# Estimates from a network trained on simulations for known or invented materials (not first-principles results)

AgRbCs2 (P2_1/m) was studied in ML-r2SCAN, where its minimum unscreened plasma energy over polarizations equals 1.7 eV.
Ir5Ta4 (I4/mmm) was studied in ML-r2SCAN, where its reflectivity (450 nm) equals 56 %.
Zr5Co2Bi2 (Cmce) was studied in ML-r²SCAN+rVV10, where its E_coh per atom equals 5.4 eV atom⁻¹.
Co4FeMg2Ge (P-3m1) was studied in ML-r2SCAN, where its logarithmic derivative of the magnetic moment with respect to volume equals 0.7.
Within ML-r2SCAN, CuMg2(PO4)2 (P-1) is found to have an energy offset ΔE to the next same-spin valence band of 0.39 eV.
Within ML-r2SCAN, Nb5Ru6Al (Immm) is found to have an interband imaginary permittivity ε″ at 5 eV of 15.
Mg2V3O8 (C2/m) was studied in ML-HSE06, where its optical anisotropy Δn equals 0.47.
Zn5Ga10CuAg10Os14 (Cmmm) was studied in ML-r2SCAN, where its worst-axis ρ_0λ equals 44 ×10⁻¹⁶ Ω m².
Within ML-r²SCAN+rVV10 with HSE06 band edges, a ZnSb(010)/KHoS2(0001) junction (remark: 4f levels left out) is found to have a conduction-band offset (ZnSb minus KHoS2) of -2.9 eV.
Within ML-r2SCAN, Bi2Cd2O5 (P2_1/c) is found to have an average phonon wavenumber of 247 1/cm.
LuB3Sb4O16 (C2/c) was studied in ML-r²SCAN shifted to the HSE06 gap, where its RI at 589 nm (along c) equals 1.9.
Within ML-r²SCAN, of the electrons alone, at long wavelengths, SnSc2CaO6 (P2_1) is found to have an optical refractive index of 2.0.
ordered Mg0.2Zn0.8Te (P3m1) was studied in ML-r2SCAN, where its binding energy of the hole polaron equals 21 meV.
Within ML-r²SCAN+U, NiAlCa2OF8 (Cmcm) is found to have a vib. free energy (1000 K) of -247 meV atom⁻¹.
Within ML-r²SCAN+rVV10, Al(100) deposited on Ge2As2Te5(0001) is found to have a shortest film–substrate distance of 2.8 Å.
Within ML-r²SCAN+rVV10, La2NF2 (P-3m1) is found to have an RMS Fermi velocity of 4.8 ×10⁵ m/s.
NiCuS2 (P-1) was studied in ML-r²SCAN+rVV10, where its transport spin polarization P_t equals 27 %.
non-crystalline Fe75B16Ge9 was studied in ML-r2SCAN (remark: a learned potential made the glass), where its avg. bond length equals 2.50 Å.
Within ML-r²SCAN+D4, Na4F3 (R-3m) is found to have a DOS(E_F) of 0.08 per eV per atom.
Au2AlLa2 (P4/mbm) was studied in ML-r2SCAN, where its elastic stiffness constant C66 equals 27 GPa.
A neutral missing Fe atom in Fe6Ti4Mg3Hf8 (I4/mmm) (Fe-rich) was studied in ML-r2SCAN, where its ΔM_tot equals 0.1 μB.
Within ML-r²SCAN+U, Cr4V8TlK3O28 (P-1) is found to have a logarithmic derivative of the magnetic moment with respect to volume of 0.0.
YB2 in contact with α-Ga2O3(11-20) was studied in ML-r²SCAN with HSE06 band edges (remark: this method failed a lab check), where its p-SBH equals 4.4 eV.
Within ML-r2SCAN, Ga3Hf2RhZr3 (P-62m) is found to have an interband imaginary permittivity ε″ at 0.5 eV of 58.